trigonal BaMg2As2(0001)/trigonal CaMg2As2(10-11) by ML-r²SCAN+rVV10 with HSE06 band edges -> valence band offset of BaMg2As2 with respect to CaMg2As2 -0.1 eV
wurtzite-stannite Cu2MgSiSe4(010)/cubic Si(100), lattice match 3 by ML-r²SCAN+rVV10 with HSE06 band edges -> valence band offset of Cu2MgSiSe4 with respect to Si -0.7 eV
Fm-3m Mg2Ge(110) on Ia-3 Y2O3(110) by ML-r²SCAN+rVV10 with HSE06 band edges -> valence band offset of Mg2Ge with respect to Y2O3 4.2 eV
orthorhombic YFeO3(110)/trigonal SrMg2Bi2(10-11) by ML-r²SCAN+rVV10 with HSE06 band edges -> valence band offset of YFeO3 with respect to SrMg2Bi2 -3.3 eV